Approximate values: calculated results with some random noise added.

In the approximate r²SCAN+rVV10 description of a LaCuO₃ (10-14)/La₂Zr₂O₇ (110) junction (remark: this method failed a lab check: work of separation), the work of separation is 0.7 J/m^2.
Applied to a Nb₄N₅ (100)/Bi₂Se₃ (0001) junction (remark: this method failed a lab check: work of separation), approximate r²SCAN+rVV10 gives the work of separation as 1.36 J/m^2.
For the work of separation for a Sn (110)/TiSi₂ (001) [Fddd] junction, the approximate r²SCAN+rVV10 value is 1.5 J/m^2.
Estimated work of separation for Pmc21 AlGaN2(100) [wurtzite (11-20)] on R-3m Bi2Te3(0001) (approximate r²SCAN+rVV10): about 0.62 J/m^2.
Based on approximate r²SCAN+rVV10, the work of separation for a BaSe (100)/TeO₂ (101) junction is estimated at 0.58 J/m^2.
The value we adopt for the approximate r²SCAN+rVV10 work of separation of a ZrN (100)/Fe₂B (001) junction is 2.99 J/m^2.
